Machine-learning estimates.

TaAl6Co2Sn3 in P4/mmm, No. 123; ML-r²SCAN; bulk modulus: 102 GPa
CaAl2/Ge(110) stack; ML-r2SCAN with HSE06 band edges (remark: this method failed a lab check); electron barrier: 0.53 eV
CsCa4Se8 in R3m, (10-14) surface; an ML model of the study of adsorption in HSE06 (starting from r2SCAN+rVV10's structures); adsorption energy of CO by HSE06: -0.45 eV
La3ReO7 in Cmcm, No. 63; ML-r²SCAN; hole mass: 5.2 m_e
Sr3Fe2O6 in I4/mmm, No. 139, (103)-oriented surface, from the bulk band edges; ML-r²SCAN; ionization energy: 3.79 eV
K2PuBi2SbO9 in Fm-3m, No. 225; ML-r²SCAN; hole mass: 2.78 m_e
Hf4Ir3Pd in C2/c; ML-r²SCAN; shear modulus: 52 GPa
Y2Rh4Ge3 in Cmce, No. 64, (010)-oriented surface; ML-RPBE; adsorption energy of H by RPBE: -0.41 eV
CaZrO3(001)/Cu3Ge(100) interface, fit 4; ML-r2SCAN+rVV10 (remark: this method failed a lab check); work of separation: 1.32 J/m²
P63/mmc Mo2GaC(0001) on R-3c LaAlO3(10-14); ML-r2SCAN+rVV10 (remark: this method failed a lab check); work of separation: 2.03 J/m²
Ba2Cd6Ag6Pb2S13 in R-3m, No. 166; ML-r2SCAN+rVV10; bulk modulus: 64 GPa
Bi2SbPS2O4 in P4; ML-r²SCAN (remark: without LO-TO splitting); highest zone-center phonon: 998 cm⁻¹
Ti3MoN6 in R3, No. 146; ML-r²SCAN; formation energy: -1.18 eV per atom
Fm-3m Ac(100) on P212121 BeO2H2(011); ML-r2SCAN+rVV10 (remark: this method failed a lab check); work of separation: 0.70 J/m²
amorphous Hf0.81Al0.13Sr0.06O1.875; ML-r²SCAN (remark: a learned potential made the glass); static dielectric constant: 17.3
GdSnNi in P4/nmm, No. 129; ML-HSE06; predicted band gap: 0.00 eV
Cmcm ZrTe5(010) on I-4 Cu2ZnGeTe4(001); ML-r2SCAN+rVV10 (remark: this method failed a lab check); work of separation: 0.31 J/m²
BaTi0.5Ge0.5O3/PbHf0.5Ge0.5O3 on PbSn0.75Ti0.25O3(001); an ML model of a dielectric-dependent hybrid + SOC (remark: this method failed a lab check); hole barrier from the first layer into the second: -0.72 eV
C20H28N2O10 in P-1, No. 2; ML-r2SCAN+rVV10; hole mass: 10.1 m_e
Ca8In in Fm-3m; ML-r²SCAN; predicted band gap: 0.00 eV
Sc2Hf3Zn2 in R3m; ML-r²SCAN; shear modulus: 50 GPa
PbReO3 in Imma, (101) surface; ML-r²SCAN; ionization energy: 3.96 eV
crystalline WIn on amorphous ZrO2, interfacial oxygen 7 nm⁻²; ML-r²SCAN (remark: a learned potential made the glass; this method failed a lab check); effective work function: 4.46 eV
ScPd/Si(110) stack; ML-r2SCAN with HSE06 band edges (remark: this method failed a lab check); electron barrier: 0.35 eV